A fitted model's guesses (not first-principles results):

[an ML model of an optimally tuned hybrid with spin-orbit coupling] cubic Ba1 Be1 S6 Sr1 Te1 in F-43m: predicted band gap E_g = 1.36 eV
[ML-DFT-r2SCAN] crystalline HfTaN2 in contact with a-HfSiO4 (remark: a learned potential made the glass; this method failed a lab check): gate electrode EWF = 4.67 eV
[ML-DFT-r2SCAN] tetragonal Ba1 Ir2 Pd2 in I4/mmm, (301)-oriented surface: work function = 3.47 eV
[ML-r2SCAN+rVV10] tetragonal As15 Cs21 Nb3 Sc1 Te6 in P-42m: average electron effective mass = 3.5 m₀
[ML-r2SCAN+U] YMnGeO5 in P-1, at 300 K: lattice thermal conductivity κ_pure of isotopically pure material = 4.0 W/m-K
[ML-DFT-r2SCAN] Y2CrAl in P-3m1 (remark: without LO-TO splitting): top zone-centre optical mode = 262 cm^-1
[ML-DFT-r2SCAN] Lu2SnSe4 in Pnma, (101) surface: DFT-r2SCAN adsorption energy of atomic hydrogen = 0.35 eV
[an ML model of a dielectric-dependent hybrid + spin-orbit coupling] junction between β-(Al0.125Ga0.875)2O3 and β-Ga2O3, coherently strained to (001)-oriented β-In0.25Lu1.75O3 (remark: this method failed a lab check): conduction band step from β-Al0.25Ga1.75O3 to β-Ga2O3 = -0.22 eV